ML-r2SCAN gives ZrTiCoIr in F-43m an interband ε2 (0.75 eV) of 38.9.
ML-r2SCAN predicts that Zr4ScMg5 in P4/mmm has an interband ε2 (0.75 eV) of 44.0.
ML-r2SCAN predicts that MnCoGaSn in Cc has an interband ε2 (0.75 eV) of 30.8.
ML-r2SCAN gives MgCrPt2 in Pmm2 an interband ε2 (0.75 eV) of 52.
ML-r2SCAN predicts that ScNbMo14 in Cmmm has an interband ε2 (0.75 eV) of 52.
ML-r2SCAN gives Mg2Au5Ga2 in P4/mmm an interband ε2 (0.75 eV) of 61.
ML-r2SCAN predicts that Y3Al2NiAg2Ir7Rh2 in Amm2 has an interband ε2 (0.75 eV) of 61.
ML-r2SCAN predicts that TiSc3Ni2 in Pmc2_1 has an interband ε2 (0.75 eV) of 36.6.
ML-r2SCAN+rVV10 predicts that Zn2IrPd2PtS5O4 in P63mc has an interband ε2 (0.75 eV) of 10.2.
ML-r2SCAN gives CaAg3Al2 in P6/mmm an interband ε2 (0.75 eV) of 41.5.
ML-r2SCAN+rVV10 predicts that Sc4GeS3 in Pmmn has an interband ε2 (0.75 eV) of 10.7.
ML-r2SCAN predicts that Ce3Ti2B16Mo3 in Pm has an interband ε2 (0.75 eV) of 45.9.
ML-r2SCAN gives Ca2Ru2Ge2B in C2/m an interband ε2 (0.75 eV) of 19.2.
ML-r2SCAN gives Cu5SiSb in P4/mmm an interband ε2 (0.75 eV) of 25.8.
ML-r2SCAN predicts that Tb4Zn3Al in Pmmm has an interband ε2 (0.75 eV) of 12.8.
ML-r2SCAN gives Sc3Mg4Au4 in Immm an interband ε2 (0.75 eV) of 57.
ML-r2SCAN gives LaDy2Co4Si7 in P-1 an interband ε2 (0.75 eV) of 32.2.
ML-r2SCAN predicts that Sc3Zr in P6_3/mmc has an interband ε2 (0.75 eV) of 35.4.
ML-r2SCAN predicts that Ta2WRh5Si2 in P4/mbm has an interband ε2 (0.75 eV) of 38.9.
ML-r2SCAN predicts that MnCa in P4/mmm has an interband ε2 (0.75 eV) of 30.0.
ML-r2SCAN gives Pd5Ru3 in Immm an interband ε2 (0.75 eV) of 130.
ML-r2SCAN gives Rh2Al3 in I4/mmm an interband ε2 (0.75 eV) of 19.4.
ML-r2SCAN predicts that Ba2Ni4InSn3 in P-4m2 has an interband ε2 (0.75 eV) of 39.0.
ML-r2SCAN predicts that LuSn3 in Pm-3m has an interband ε2 (0.75 eV) of 56.
ML-r2SCAN predicts that Rh7AlSi2 in I4/mmm has an interband ε2 (0.75 eV) of 72.
ML-r2SCAN predicts that La2Ni4ZnSn3 in P-4m2 has an interband ε2 (0.75 eV) of 38.2.
ML-r2SCAN gives Ag6GaAl in P4/mmm an interband ε2 (0.75 eV) of 29.2.
ML-r2SCAN gives Ca6Cu7Ni7Au4 in P-6m2 an interband ε2 (0.75 eV) of 47.7.
ML-r2SCAN predicts that Ni4Cu4Zn in I4/mmm has an interband ε2 (0.75 eV) of 42.6.
ML-r2SCAN+rVV10 gives Y6Sn2TeSe3 in C2/m an interband ε2 (0.75 eV) of 9.4.
ML-r2SCAN predicts that ScFeAl2 in Cmcm has an interband ε2 (0.75 eV) of 35.8.
ML-r2SCAN predicts that Mg4Be3Ga5NiSn in Amm2 has an interband ε2 (0.75 eV) of 58.